Surrogate-model predictions

Compound & Symmetry & Case & Theory & Result \\
\hline
polar orthorhombic HfO2 & Pca21 & nearest-neighbour configuration of a single Ta atom replacing Hf and K at an interstitial site & estimated HSE06 & defect-pair binding energy for Ta_Hf(-1) + K_i(+1) → Ta_Hf–K_i(0) 0.57 eV \\
corundum (Al2O3) & - & S on O's site next to interstitial Cu & ML-predicted HSE06 & binding energy for all-neutral constituents 0.75 eV \\